Predictions of a model fitted to DFT for materials that may not exist (not calculations):

ML-r²SCAN run on C21H25NO6 [R3] finished: mh = 17 m_0
ML-r²SCAN+rVV10 run on Ta2K3AsS11 [P6_3mc] finished: mh = 4 m_0
ML-r²SCAN run on NaSr4As3O12 [I-42d] finished: mh = 10 m_0
ML-r²SCAN run on Tl6CaBa2S6 [P-1] finished: mh = 0.9 m_0
ML-r²SCAN run on Ta4Bi5NaO18 [Cm] finished: mh = 4 m_0
ML-r²SCAN run on K4NaLiIn2F12 [Ibca] finished: mh = 11 m_0
ML-r²SCAN run on Pt2MoZn2MgSr7O17 [P-1] finished: mh = 2.8 m_0
ML-r²SCAN run on Y2SeO6 [Fmmm] finished: mh = 2.2 m_0
ML-r²SCAN+rVV10 run on Cs3VPo2S2 [Fmm2] finished: mh = 1.2 m_0
ML-r²SCAN run on Tl3RbK12S8O32 [P-3m1] finished: mh = 5 m_0
ML-r²SCAN run on IrPa3Sr8F44 [P1] finished: mh = 28 m_0
ML-r²SCAN run on IrZnRaBaO6 [P-1] finished: mh = 4 m_0
ML-r²SCAN+rVV10 run on C14H15N3OS [P21] finished: mh = 9 m_0
ML-r²SCAN+rVV10 run on Mg4Ca2K6O9 [I-42d] finished: mh = 10 m_0
ML-r²SCAN+rVV10 run on AlGeS [C2/m] finished: mh = 0.4 m_0
ML-r²SCAN run on AlGa4Cu3O10 [P1] finished: mh = 8 m_0
ML-r²SCAN+rVV10 run on Rb2SHI [P2_1/m] finished: mh = 4 m_0
ML-r²SCAN+U run on Ti2SnGeO8 [C2/m] finished: mh = 1.7 m_0
ML-r²SCAN+rVV10 run on TiTaFr5S4F6 [Amm2] finished: mh = 2.7 m_0
ML-r²SCAN+U run on FeMnLiO4 [Imma] finished: mh = 2.0 m_0
ML-r²SCAN+U run on Mo3In2O12 [I-4m2] finished: mh = 11 m_0
ML-r²SCAN run on PdLi4GeO6 [C2] finished: mh = 2.9 m_0
ML-r²SCAN+U+rVV10 run on CrSeBr7 [Pc] finished: mh = 7 m_0
ML-r²SCAN+rVV10 run on ordered K0.5Na0.5SnI3 [R3] finished: mh = 0.28 m_0